Estimates, from a fitted model

For each compound: ML-estimated lattice constant c [angstroms]; ML-estimated tensile modulus [GPa]; ML-estimated atomic volume Ω [Å³]; ML-estimated melting point [K]; ML-estimated thermal conductivity k [W/(m K)]
Mg2Mn2Eu3Sr2O12 (I4/mmm, no. 139): 11.8 194 12.16 2000 3.2
Ti0.96Nb0.04 (P63/mmc): 6.8 113 17.62 1800 16
Fe3Hf7Si8 (P6/mmm, no. 191): 4.55 261 15.54 2200 5.4
Y5Si3Cr (P63/mcm): 7.0 121 22.9 1800 2.2
Ni3As (I-4, no. 82): 4.19 145 11.72 1200 13
Zn0.78Cu2.03Si0.31Hg0.26Ge0.66Se4 (I-4): 11.0 71 21.7 1100 1.4
ZnKP3O9 (P-6c2, no. 188): 11.5 72 14.06 1100 1.8
Cl12C4PdN (P4/nmm, no. 129): 9.6 11.4 24.1 310 1.4
Y2.4In0.6Mg0.5SiSe7 (P6_3, no. 173): 7.5 64 24.4 1400 0.76
Pb2CI2O3 (P4/mbm, no. 127): 8.8 30.4 22.8 910 0.75
NiInGd3S7 (P6_3, no. 173): 6.1 80 21.3 1600 1.1
BaSi5 (P6/mmm, no. 191): 5.7 104 20.6 1300 8